These calculated values have been blurred a little, so none is exact

Compound	Symmetry	System	Theory	Remark	Result
HfSiO4	I4_1/amd, no. 141	Ti–B defect pair (Ti_Hf–B_Si)	approximate HSE06	the host may rearrange around B_Si–Ti_Hf(+1)	transition level ε(0/+1) measured from the VBM 0.15 eV
α-quartz SiO2	-	F–B defect pair (F_O–B_Si)	approximate HSE06	-	complex binding energy for B_Si[-1] + F_O[+1] ⇌ (B_Si–F_O)[0] (positive = bound) 3.75 eV
rutile TiO2	P4_2/mnm, no. 136	vacancy–Nb defect pair (V_O–Nb_Ti)	approximate HSE06	sensitive to the host's soft mode; Nb_Ti–v_O(+3) may not be converged	complex binding energy for Nb_Ti[+1] + V_O[+2] ⇌ (Nb_Ti–V_O)[+3] (positive = bound) -0.32 eV
zinc-blende SiGe	F-43m	As on Si's site next to Sb on Si's site, an ordered alloy	approximate HSE06	-	transition level ε(+1/+2) measured down from the CBM 0.08 eV
garnet Al5Y3O12	-	interstitial Ta (Ta_i) diffusion, +2 charge state, unpaired electrons: 1	approximate HSE06	By the program's test, r2SCAN's top is a crossing of two electronic states, and not a smooth saddle	three-dimensional migration energy 2.25 eV
2H-AlN	-	Hf–Hf defect pair (Hf_Al–Hf_Al)	approximate HSE06	-	complex binding energy for Hf_Al[+1] + Hf_Al[+1] ⇌ (Hf_Al–Hf_Al)[+2] (positive = bound) -0.31 eV
diamond-cubic Si	-	interstitial Be (Be_i) diffusion, +2 charge state	approximate r2SCAN	The lowest form's or the saddle's largest moves, in the smaller cell and then in HSE06, add up to over 0.8 Å, so HSE06's value is less sure	three-dimensional migration energy 0.18 eV
4H-SiC	P63mc	C on Si's site next to Mg on Si's site	approximate HSE06	-	complex binding energy for EF at midgap (positive = bound) 0.17 eV
A-type La2O3	-	H–N defect pair (H_i–N_O)	approximate HSE06	-	complex binding energy for N_O[-1] + H_i[-1] ⇌ (N_O–H_i)[-2] (positive = bound) 0.08 eV
2H-WSe2	P63/mmc	N on Se's site next to a vacancy of W	approximate HSE06	-	complex binding energy for N_Se[-1] + V_W[-1] ⇌ (N_Se–V_W)[-2] (positive = bound) -0.21 eV
2H-MoS2	P63/mmc	P on S's site next to Ta on Mo's site	approximate HSE06	-	complex binding energy for P_S[-1] + Ta_Mo[-1] ⇌ (P_S–Ta_Mo)[-2] (positive = bound) -0.57 eV
bixbyite Y2O3	-	Si–N defect pair (Si_Y–N_O)	approximate HSE06	-	transition level ε(-2/0) measured from the VBM 4.75 eV
wurtzite GaN	P6_3mc, no. 186	S–As defect pair (S_N–As_N)	approximate HSE06	-	complex binding energy for As_N[+1] + S_N[+1] ⇌ (As_N–S_N)[+2] (positive = bound) -0.6 eV
baddeleyite (ZrO2)	-	Ga–Ca defect pair (Ga_Zr–Ca_Zr)	approximate HSE06	the host may rearrange around Ca_Zr–Ga_Zr(0); the host may rearrange around Ca_Zr–Ga_Zr(-1)	transition level ε(-1/0) measured from the VBM 0.61 eV
HfO2	Pca21	Mg on Hf's site next to Sc on Hf's site	approximate HSE06	the host may rearrange around Mg_Hf(0)	complex binding energy for Mg_Hf[0] + Sc_Hf[-1] ⇌ (Mg_Hf–Sc_Hf)[-1] (positive = bound) 0.63 eV
α-Al2O3	R-3c, no. 167	La–Hf defect pair (La_Al–Hf_Al)	approximate HSE06	-	complex binding energy for Hf_Al[-1] + La_Al[0] ⇌ (Hf_Al–La_Al)[-1] (positive = bound) 0.73 eV
α-Ge	-	P–P defect pair (P_Ge–P_Ge)	approximate HSE06	-	transition level ε(0/+1) measured from the VBM 0.17 eV
zinc-blende GaP	-	vacancy–N defect pair (V_P–N_P)	approximate HSE06	N_P–v_P can rearrange into a lower defect; v_P can rearrange into a lower defect	complex binding energy for N_P[0] + V_P[+1] ⇌ (N_P–V_P)[+1] (positive = bound) 0.25 eV
ZrSiO4	I4_1/amd, no. 141	vacancy–N defect pair (V_O–N_O)	approximate HSE06	-	transition level ε(+2/+3) measured from the VBM 1.17 eV
monoclinic Ga2O3	-	O–Zr defect pair (O_i–Zr_Ga)	approximate HSE06	-	transition level ε(-1/+1) measured from the VBM 2.06 eV
CaF2	Fm-3m	Br migration by the interstitial mechanism, fluorite-type, charge +1	approximate r2SCAN	-	three-dimensional migration energy 1.59 eV
h-BN	P6_3/mmc, no. 194	vacancy–C defect pair (V_B–C_N)	approximate HSE06	C_N–v_B(+2) can rearrange into a lower defect; C_N–v_B(+1) can rearrange into a lower defect; C_N–v_B can rearrange into a lower defect	transition level ε(+1/+2) measured down from the CBM 3.36 eV
bixbyite In2O3	Ia-3	Al on In's site next to Mg on In's site	approximate HSE06	the host may rearrange around Al_In–Mg_In(+2); the host may rearrange around Mg_In(+1)	complex binding energy for Al_In[+1] + Mg_In[+1] ⇌ (Al_In–Mg_In)[+2] (positive = bound) 0.23 eV
rhombohedral AlLaO3	R-3c, no. 167	vacancy–F defect pair (V_La–F_O)	approximate HSE06	-	transition level ε(0/+1) measured from the VBM -0.1 eV